Approximate values from a learned model for real and hypothetical materials:

Crystal	Space group	System	Theory	Remark	Result
Ag2AlS2Te2Y(001)	Pm	-	ML-r2SCAN	-	ionisation energy 5.29 eV
HgZnS2	Pmn21	Cl on S's site, in the growth that favours it most	ML-r2SCAN with HSE06 band edges	further charges may be stable	formation energy ΔE_f with the Fermi level at the center of the bandgap 0.16 eV
In2NZr2(0001)	P-3m1	-	ML-r2SCAN	-	work function Φ 4.15 eV
amorphous Se-In-Sb (28 at.% In and 16 at.% Sb, balance Se)	-	-	ML-r2SCAN with HSE06's shift	a learned potential made the glass; this method failed a lab check	predicted Tauc-plot optical bandgap 1.20 eV
C6Ca3SbY2	Pc	neutral C vacancy, C-rich	ML-r2SCAN	-	defect formation enthalpy ΔH_f 1.12 eV
GdB6 on α-Ga2O3(0001)	-	-	ML-r2SCAN	-	interfacial energy -2.86 J/m²
Cd0.75Mg0.25S0.3125Se0.625Te0.0625/GaSb on GaSb(001)	-	-	ML-HSE06 + spin-orbit coupling	this method failed a lab check	valence-band offset (Cd0.75Mg0.25S0.3125Se0.625Te0.0625 minus GaSb) -1.58 eV
Rb4Ho3BiTe8	R-3m	neutral Bi vacancy, Bi-rich	ML-r2SCAN+rVV10	-	defect formation enthalpy ΔH_f 3.61 eV
C15H10ClNO	P-1	-	ML-r2SCAN+rVV10	-	electron band mass 6.1 m_0
body-centered cubic tantalum(100)/tin selenide (100) (Pnma) interface	-	-	ML-r2SCAN+rVV10 with HSE06 band edges	this method failed a lab check	n-type SBH 0.07 eV
C3Cr2Sm2	C2/m	-	ML-r2SCAN	-	E_form -0.29 eV/atom
Bi2La4S9	Pnma	-	ML-r2SCAN	without LO-TO splitting	highest Γ-point phonon frequency 326 cm-1
P4/nmm LaOCl(001) on F-43m ZnTe(110)	-	-	ML-r2SCAN+rVV10 with HSE06 band edges	-	valence-band offset (LaOCl minus ZnTe) -2.61 eV
cubic potassium zinc fluoride (100) grown on tetragonal copper gallium diselenide (110)	-	-	ML-r2SCAN+rVV10 with HSE06 band edges	-	valence-band offset (KZnF3 minus CuGaSe2) -3.14 eV
MgGa3SiN5	P21	(10-1) surface	ML-r2SCAN	-	E_surf 1.85 J/m²
Sr3Li2In7Ga3Sn5	Cmcm	-	ML-r2SCAN	-	Drude plasma energy ħΩ_p 3.33 eV
monolayer GaSe on VTe2	-	-	ML-r2SCAN+rVV10	-	unrelaxed separation energy per unit area 0.25 J/m²
amorphous tin lutetium silicon oxide (Lu/(Sn+Lu+Si) = 0.3, Si/(Sn+Lu+Si) = 0.09)	-	-	ML-r2SCAN+rVV10	a learned potential made the glass	density ρ 7.04 g/cm3
CaH2	Fm-3m	(331) surface	ML-PBEsol	-	E_surf 0.60 J/m²
AuCu6Sn	P-6m2	-	ML-r2SCAN	-	G 41.2 GPa
amorphous Se-Ge-Si (31 at.% Ge and 20 at.% Si, balance Se)	-	-	ML-r2SCAN with HSE06's shift	a learned potential made the glass; this method failed a lab check	predicted Tauc-plot optical bandgap 1.15 eV
BaHf2KPb2S12TaTi	P1	-	ML-HSE06	-	predicted band gap 1.39 eV
BaMgN2Zr8(11-20)	P3m1	-	ML-r2SCAN	-	E_surf 1.34 J/m²
MnSn2Te4	R-3m	-	ML-r2SCAN+rVV10	-	E_form -0.32 eV/atom
F-43m CuCl(110) on P42/mnm MnF2(100)	-	-	ML-r2SCAN+rVV10 with HSE06 band edges	-	valence-band offset (CuCl minus MnF2) 1.47 eV
dolomite-type C2MgO6Sr	-	Li atom occupying a Mg lattice site, in the growth that favours it most	ML-r2SCAN with HSE06 band edges	further charges may be stable	formation energy ΔE_f with the Fermi level at the center of the bandgap -0.72 eV
BaAuGa	P63/mmc	-	ML-r2SCAN	-	G 14.0 GPa
Lu on O-terminated diamond(001)	-	-	ML-r2SCAN	-	interfacial energy -7.10 J/m²
rubidium aluminum molybdate	P-3m1	-	ML-r2SCAN	-	effective hole mass 2.79 m_0
Na60Ta11PO60	C2/m	-	ML-r2SCAN	-	predicted band gap 2.99 eV
orthorhombic Sr3P4(100)/hexagonal niobium gallium carbide (0001)	-	-	ML-r2SCAN+rVV10	this method failed a lab check	ideal work of separation 2.86 J/m²
amorphous Te-As-S (34 at.% As and 17 at.% S, balance Te)	-	-	ML-r2SCAN with HSE06's shift	a learned potential made the glass; this method failed a lab check	predicted Tauc-plot optical bandgap 0.83 eV